ML-r2SCAN gives YPdAsO [P4/nmm] a DOS(EF) of 0.402 per eV per atom.
ML-r²SCAN+rVV10 gives Sc3Au2 intermetallic [P-3m1] a DOS(EF) of 0.69 per eV per atom.
ML-r2SCAN gives HfMnIn intermetallic [Amm2] a DOS(EF) of 0.65 per eV per atom.
ML-r2SCAN gives Y3CoGa3 intermetallic [C2/m] a DOS(EF) of 0.513 per eV per atom.
ML-r2SCAN predicts that lanthanum lithium germanide (LaLiGe2) [Pnma] has a DOS(EF) of 0.243 per eV per atom.
ML-r2SCAN predicts that Ca8Ni2Bi intermetallic [C2/m] has a DOS(EF) of 0.576 per eV per atom.
ML-r2SCAN gives CaLa6Zn5Mo3Ir9 [Immm] a DOS(EF) of 0.545 per eV per atom.
ML-r²SCAN+D4 gives TiSBr [Pmmn] a DOS(EF) of 0.308 per eV per atom.
ML-r2SCAN predicts that Hf4SnPN2 [P-62m] has a DOS(EF) of 0.315 per eV per atom.
ML-r²SCAN+rVV10 predicts that La2Ni2Ga [Immm] has a DOS(EF) of 0.72 per eV per atom.
ML-r2SCAN gives vanadium tantalum carbide (V2TaC3) [P-6m2] a DOS(EF) of 0.419 per eV per atom.
ML-r2SCAN gives Hf3IrAu2 intermetallic [P-3m1] a DOS(EF) of 0.78 per eV per atom.
ML-r²SCAN+rVV10 predicts that Bi4Te3As3Rh7 [P4/m] has a DOS(EF) of 0.450 per eV per atom.
ML-r2SCAN gives ScSi4N6 [Cmcm] a DOS(EF) of 0.096 per eV per atom.
ML-r²SCAN+rVV10 gives Nb4MoOS9 [R3m] a DOS(EF) of 0.418 per eV per atom.
ML-r2SCAN gives Ti5Pb3 intermetallic [Pmmn] a DOS(EF) of 0.65 per eV per atom.
ML-r2SCAN predicts that Ba2NaTi2MoO9 [P-6m2] has a DOS(EF) of 0.109 per eV per atom.
ML-r²SCAN+rVV10 gives BaCe5Te9 [I-4] a DOS(EF) of 0.93 per eV per atom.
ML-r²SCAN+rVV10 gives scandium gallium sulfide (Sc6GaS5) [C2/m] a DOS(EF) of 0.381 per eV per atom.
ML-r2SCAN predicts that Ca2YAg3 [Cmmm] has a DOS(EF) of 0.70 per eV per atom.
ML-r2SCAN gives calcium zirconium silicide (Ca3Zr2Si4) [P-62m] a DOS(EF) of 0.416 per eV per atom.
ML-r2SCAN gives LiTiGe2 [P4/nmm] a DOS(EF) of 0.498 per eV per atom.
ML-r2SCAN gives Pd2Cu3 intermetallic [R-3m] a DOS(EF) of 0.361 per eV per atom.
ML-r2SCAN gives La3ZnCrRh7 intermetallic [R3m] a DOS(EF) of 0.63 per eV per atom.